Calculated results with some random noise added

compound & case & theory & remark & result \\
\hline
2H-AlN & complex of germanium substituting for aluminum and a nitrogen vacancy & approximate HSE06 & - & +3/+2 ionization level above the VBM -0.12 eV \\
wurtzite GaN & one C atom in place of a host Ga atom adjacent to an empty N lattice site & approximate HSE06 & C_Ga–v_N can rearrange into a lower defect & energy of the +1/0 transition above the valence band top 2.35 eV \\
hafnon (HfSiO4) & P replacing a Si atom next to Ti on the Hf site & approximate HSE06 & - & ε(-2/-3) referenced to the valence band edge 6.17 eV \\